{"formula": "trigonal RaB₂O₃F₂", "sg": "P31m, No. 157", "xc": "ML-rev-vdW-DF2", "ΔEf [eV/atom]": -3.07}
{"formula": "melt-quenched amorphous 62HfO₂-38BaO (mol%)", "xc": "ML-r2SCAN with HSE06's shift", "remark": "a learned potential made the glass; this method failed a lab check", "estimated Tauc gap energy ET [eV]": 5.34}
{"formula": "CuCrO₂ (1-102) [R-3m]/InP (110) [F-43m] heterojunction", "xc": "ML-r2SCAN+rVV10 with HSE06 band edges", "valence band step from InP to CuCrO₂ [eV]": -0.36}
{"formula": "trigonal Tl₃Cd₃In₂SbBr₁₈", "sg": "P3, No. 143", "xc": "ML-r2SCAN+rVV10", "electron effective mass m* [m_0]": 0.98}
{"formula": "triclinic Ca₄TiSn₃Pt₄O₂₀", "sg": "P-1, No. 2", "xc": "ML-PBE0", "electronic contribution to the dielectric constant": 4.25}
{"formula": "Au (110) [Fm-3m]/SrSn (010) [Cmcm]", "xc": "ML-r2SCAN+rVV10", "remark": "this method failed a lab check", "interface separation energy [J/m2]": 1.91}
{"formula": "melt-quenched amorphous 59Al₂O₃-41Bi₂O₃ (mol%)", "xc": "ML-r2SCAN", "remark": "a learned potential made the glass", "static dielectric constant": 15.4}
{"formula": "melt-quenched amorphous As₂₄Ga₂₂Si₉S₄₅", "xc": "ML-r2SCAN+D3", "remark": "a learned potential made the glass", "energy of formation per atom [eV/atom]": -0.42}